Machine-learning estimates, not calculations

At the ML-r2SCAN+rVV10 level, a film of hexagonal Y₅Ge₃(10-10) on hexagonal Cr₂AlC(10-10) shows a W_sep of 2.13 J m-2. At the ML-r2SCAN+rVV10 level, a film of orthorhombic Co₂Si(100) on β′-TaRu(101) shows a W_sep of 5.01 J m-2. At the ML-r2SCAN+rVV10 level, a film of tetragonal Ti₅Te₄(100) on cubic CuCl(110) (remark: this method failed a lab check: work of separation) shows a W_sep of 0.54 J m-2. At the ML-r2SCAN+rVV10 level, a film of orthorhombic AuSn₄(010) on tetragonal SnF₄(001) (remark: this method failed a lab check: work of separation) shows a W_sep of 0.38 J m-2. According to ML-r2SCAN+rVV10, R-3m RbLaSe2(10-14) on Fd-3m C(110) has a W_sep of 0.81 J m-2. At the ML-r2SCAN+rVV10 level, P21/m MoTe2(001) on Fm-3m Al(111) shows a W_sep of 0.54 J m-2. At the ML-r2SCAN+rVV10 level, Pnnm CuSe2(001) on Pnna BiNbO4(110) (remark: this method failed a lab check: work of separation) shows a W_sep of 0.65 J m-2. According to ML-r2SCAN+rVV10, a film of hexagonal Ti₂AlC(0001) on rhombohedral KLaTe₂(11-20) (remark: this method failed a lab check: work of separation) has a W_sep of 1.46 J m-2. According to ML-r2SCAN+rVV10, a film of cubic Laves phase YNi₂(111) on orthorhombic Hf₃AlN(010) has a W_sep of 3.71 J m-2. At the ML-r2SCAN+rVV10 level, a film of trigonal NiTe₂(0001) on cubic Rb₂TeCl₆(110) (remark: this method failed a lab check: work of separation) shows a W_sep of 0.15 J m-2. According to ML-r2SCAN+rVV10, Pm-3m YPd3(100) on P42/mnm ZnF2(100) (remark: this method failed a lab check: work of separation) has a W_sep of 1.71 J m-2. At the ML-r2SCAN+rVV10 level, a film of tetragonal Y₂BiO₂(103) on orthorhombic LaScO₃(100) (remark: this method failed a lab check: work of separation) shows a W_sep of 1.41 J m-2. At the ML-r2SCAN+rVV10 level, P-3m1 HfTe2(0001) on R-3m KDyS2(0001) (remark: this method failed a lab check: work of separation) shows a W_sep of 0.28 J m-2. At the ML-r2SCAN+rVV10 level, a film of tetragonal FeNi(001) on rhombohedral CuRhO₂(10-11) (remark: this method failed a lab check: work of separation) shows a W_sep of 3.43 J m-2. According to ML-r2SCAN+rVV10, Pm-3m VTc(111) on Cmcm V2B3(111) has a W_sep of 4.35 J m-2. At the ML-r2SCAN+rVV10 level, a film of α-Al(110) on monoclinic TaSb₂(10-1) shows a W_sep of 1.18 J m-2.